Calculated results with some random noise added

## quartz-type GeO2, F at an O site paired with a Ge vacancy
approximate HSE06 results
remark: a lower state of F_O–v_Ge(+2) may be missing; F_O–v_Ge(+1) can rearrange into a lower defect; F_O–v_Ge can rearrange into a lower defect
energy of the +2/+1 transition above the valence band top: 1.85 eV

## monoclinic HfO2, Nb atom occupying a Hf site paired with Si at a Hf site
approximate HSE06 results
transition level for -1/-2 relative to the VBM: 4.42 eV

## monoclinic ZrO2, N at an O site paired with a missing O atom
approximate HSE06 results
(0/-1) level measured from the valence band maximum: 4.67 eV

## β-Si3N4, O at an interstitial site with the C_N substitutional defect as its nearest neighbour
approximate HSE06 results
0/-1 charge-state transition energy above the VBM: 1.53 eV

## hexagonal La2O3, Zr on La's site next to a vacancy of O
approximate HSE06 results
energy of the +1/-2 transition above the valence band top: 4.5 eV

## bulk 2H-WSe2, N_Se-P_Se complex
approximate HSE06 results
remark: N_Se–P_Se(-2) has its parts in two layers
transition level above valence band (-1/-2): 0.44 eV

## cubic Y2O3, complex of Ca on the Y site and a H atom at an interstitial site
approximate HSE06 results
transition level above valence band (0/-2): 3.47 eV

## zinc-blende GaSb, Te on Sb's site next to a vacancy of Sb
approximate HSE06 results
remark: Te_Sb–v_Sb(0) can rearrange into a lower defect; the host may rearrange around Te_Sb–v_Sb(0); Te_Sb–v_Sb can rearrange into a lower defect
ε(0/-2) above the valence band maximum: 0.59 eV

## beta-Ga2O3 (space group C2/m), first-neighbour pair formed by a single N atom replacing O and Be at a site normally held by Ga
approximate HSE06 results
thermodynamic charge transition level (-1/-2) from the valence band: 3.13 eV

## CuAu-I ordered InGaAs2 (space group P-4m2), Si_Ga-V_In complex, an ordered alloy
approximate HSE06 results
remark: Si_Ga–v_In(-1) can rearrange into a lower defect; Si_Ga–v_In(-2) can rearrange into a lower defect; Si_Ga–v_In can rearrange into a lower defect
ε(-1/-2) above the valence band maximum: 0.46 eV

## BN (space group F-43m), carbon on the nitrogen site
approximate HSE06 results
0/-1 thermodynamic level (from VBM): 0.8 eV

## HfZrO4 (space group Pc), Y at a site normally held by Zr immediately neighbouring one N atom in place of a host O atom, an ordered alloy
approximate HSE06 results
transition level for 0/-2 relative to the VBM: 1.97 eV

## wurtzite GaN, one Li atom in place of a host Ga atom in the first coordination shell of Mn at a site normally held by Ga
approximate HSE06 results
0/-1 thermodynamic level (from VBM): 1.04 eV

## rutile (TiO2), Mg on Ti's site
approximate HSE06 results
remark: sensitive to the host's soft mode
(0/-2) level measured from the valence band maximum: 0.04 eV